At the ML-r2SCAN+rVV10 shifted to the HSE06 gap level, HgNdAlSe₄ in I-4 (remark: 4f levels left out) shows an estimated absorption onset energy minus bandgap of 0.118 eV. At the ML-DFT (r2SCAN) level, La₂Pt₃In₅ in Cmc2₁ shows an interband ε_2 averaged over 800–2500 nm of 40.3. According to ML-DFT (r2SCAN), Y3Ga2Ge2 in C2/m has a worst-axis resistivity scaling figure of merit ρ_0 × λ of 30.5 ×10⁻¹⁶ Ω m². According to ML-r2SCAN, against HSE06's band edges, interstitial H in ZnGaAlO4 in Imma has an ionization energy of the deepest defect level, measured from the nearer band edge of 0.60 eV.